{"compound": "AlAsSi", "space_group": "R3m", "method": "ML-HSE", "ε_inf": 9.4}
{"compound": "Ca2Bi2S5", "space_group": "P-3m1", "method": "ML-r²SCAN", "r2SCAN-calculated ε_inf": 7.55}
{"compound": "BaSrScBiO6", "space_group": "P-1", "method": "ML-r²SCAN", "ε_inf": 4.57}
{"compound": "BiK4O8Y3", "space_group": "R-3m", "method": "ML-r²SCAN", "r2SCAN-calculated ε_inf": 3.79}